Estimates, from a fitted model

For each compound: ML-estimated volume modulus [GPa]; ML-estimated formation energy [eV/atom]; ML-estimated point of fusion [K]; ML-estimated thermal conductivity [W/(m K)]
NaCrI3O8: 38.2 -1.01 952 1.25
Ti2Tb2Se7: 70 -1.60 1486 0.78
calcium dioxide: 109 -2.26 1671 5.5
Nd3As5O12: 64 -2.38 1212 2.34
Ca23C6: 23.9 -0.09 1068 20.4
Co4O: 169 -0.34 1501 17.6
NiAu2: 174 0.03 1302 103
Ca3Zn2Ge2: 52 -0.56 1283 5.6
Li0.75Ho0.94Dy0.06O2: 112 -3.34 2009 2.29
R-3m CsDyO2: 86 -2.98 2028 2.06
YbTa7O19: 191 -3.17 1915 2.69
Ge0.2355Sn0.7065Ga0.039Te: 33.8 -0.29 807 1.00
LaSc2Ru2: 88 -0.46 1476 12.0
Hf0.9Nb0.1B2O5: 182 -3.07 1671 6.5
Mg0.87Fe0.13O: 162 -2.86 2214 7.6
SrSc2(SO3)4: 33.3 -2.33 1067 2.33